ML estimates for real and hypothetical materials:

[ML-r²SCAN] hexagonal iridium (P63/mmc, no. 194), dilute-limit Cr incorporation: heat of solution with respect to the pure elemental solute = -0.83 eV
[ML-r2SCAN+rVV10 with HSE06 band edges] PtTe–1L-ZrSe3 interface (remark: this method failed a lab check): Schottky barrier height for electrons = 0.42 eV
[ML-r²SCAN] monoclinic Sr2AsVS6 (C2/m, no. 12): hole effective mass mh* = 1.57 m0
[ML-r²SCAN] Ba6Sr4Cu5B10O30 (P2/c), (11-1) surface, from the bulk band edges: VBM depth below vacuum = 4.66 eV
[ML-r2SCAN+rVV10] amorphous Hf80N10Ge10 oxide (remark: a learned potential made the glass): density ρ = 8.51 g/cm^3
[ML-r2SCAN+rVV10] triclinic Ag5HgCl12 (P-1, no. 2): electron band mass = 17.6 m0
[ML-r2SCAN+rVV10] a-GeTeSe (atomic ratio Ge:Te:Se = 34:56:10) (remark: a learned potential made the glass): formation energy per atom = 0.03 eV per atom
[ML-r²SCAN] CoBe2Se3 (Cc), (13-3) surface: NH3 adsorption energy (r2SCAN) = -1.52 eV
[ML-DD-RSH-CAM with spin-orbit coupling] orthorhombic NaSiRhO4 (Pnma, no. 62): predicted band gap Eg = 4.88 eV
[an ML model of the study of a defect (r2SCAN, against HSE06's band edges)] GaAs (P63mc), Zn on Ga's site (remark: further charges may be stable): defect formation enthalpy at mid-gap EF under the growth conditions most favourable to the defect = -0.26 eV
[ML-r2SCAN+rVV10] interface between CuAu (101) and orthorhombic perovskite-structured SrHfO3 (001) (remark: this method failed a lab check): separation work = 1.09 J m⁻²
[ML-r2SCAN+rVV10] a-Zn–Ge–W–O (26.8 at.% Zn, 8.9 at.% Ge, 4.9 at.% W and 59.3 at.% O) (remark: a learned potential made the glass): density ρ = 5.57 g/cm^3